Surrogate-model predictions

compound & symmetry & case & method & result \\
\hline
4H-SiC & P63mc & Cl_C-F_C complex & estimated HSE06 & neutral complex dissociation energy 1.91 eV \\
Si & - & interstitial Pd atoms [+1], diamond-cubic & ML-HSE06 & energy barrier for diffusion (excluding formation) 0.27 eV \\